ML-DFT (r2SCAN) predicts that Zr2IrGa (P4/mmm) has a predicted band gap of 0.00 eV.

ML-r2SCAN+rVV10 predicts that Ge0.03Te0.84Se0.13 glass (remark: a learned potential made the glass) has a density of 5.57 g/cm³.

ML-r2SCAN with HSE06 band edges gives Li replacing Sr (Li_Sr) in tetragonal O6Sc2Sr3 (I4/mmm) (in the growth that favours it most) (remark: further charges may be stable) a formation energy with Fermi level in mid gap of 0.55 eV.

ML-r2SCAN+U gives monoclinic BFe4NbO27P6V2 (P2_1/c) a bulk modulus of 126 GPa.

ML-DFT (r2SCAN) gives Be on c-BN(001) an interface energy of 2.35 J/m².

ML-DFT (r2SCAN) predicts that Na2NpPuS4 (P2/m) (remark: without LO-TO splitting) has a highest zone-center phonon of 279 cm⁻¹.

ML-DFT (r2SCAN) predicts that orthorhombic Au2PdZn4 (Cmmm) has a plasma energy in r2SCAN of 6.70 eV.

ML-DFT (r2SCAN) predicts that hexagonal AlCa3P3 (P6_3/m) has an electron effective mass of 0.65 electron masses.

ML-r2SCAN+rVV10 predicts that the (010) facet of orthorhombic AsGaGe (Imm2) has an ionization energy of 4.86 eV.

ML-DFT (r2SCAN) gives Co in dilute solid solution in cubic Pd (Fm-3m) a heat of solution from its element of -0.13 eV.

ML-r2SCAN+rVV10 with HSE06 band edges gives Pd(111) bonded to Nb2O5(100) an electron barrier of 0.64 eV.

ML-DFT (r2SCAN) predicts that tetragonal AsNaOTh (P4/nmm) has an electronic permittivity by r2SCAN of 8.4.

ML-r2SCAN with HSE06's shift gives amorphous Ge64W19Nb17 oxide (remark: a learned potential made the glass; this method failed a lab check) a predicted Tauc gap of 4.48 eV.

ML-DFT (r2SCAN) gives the (100) facet of monoclinic O32Pd23Sb7SnZr (C2) a surface energy of 0.94 J/m².

ML-r2SCAN+rVV10 predicts that monolayer BiOBr on Ti2CCl2 has a unrelaxed work of separation of 0.23 J/m².

ML-r2SCAN+rVV10 with HSE06 band edges predicts that Mn replacing Mo (Mn_Mo) in tetragonal Cu2MoS4 (P-42m) (in the growth that favours it most) (remark: further charges may be stable) has a formation energy with Fermi level in mid gap of 0.95 eV.